Estimates, from a fitted model

Columns: ML-estimated direct gap [eV]; ML-estimated thermal conductivity κ [W/(m K)]; ML-estimated bulk modulus K [GPa]; ML-estimated static dielectric constant
HoLi3S4 is 2.77 2.04 47.9 13.5
NNbS is 1.63 9.2 154 23.4
Cs2AgBiBr0.8I5.2 (Fm-3m) is 2.03 0.287 19.3 12.8
Bi3I5Se3Zn is 1.39 0.435 22.8 24.0
Ag2Br3Cs is 3.46 0.170 12.0 7.3
BiI2SbSe2 is 1.42 0.61 22.8 48.5
Ni0.94Cu0.06O is 3.09 17.2 184 12.2
Se4Sr3 is 2.08 1.22 41.9 12.6
Ga2Si0.67Ge0.33Se is 1.88 3.32 65 13.8
Nd3.8Ca0.2Se3N2 is 1.90 2.04 72 18.9
YSb3O9 is 3.87 6.3 159 13.7
BaErCuSe3 is 2.17 1.17 51 13.5
S0.42O0.58 is 4.09 3.21 9.6 4.39
ZnCrO2 is 2.86 6.0 142 11.1
Ba0.92Zn0.08F2 is 10.20 2.57 58 8.8
Fe1.3V0.7O3 is 1.31 4.06 145 19.9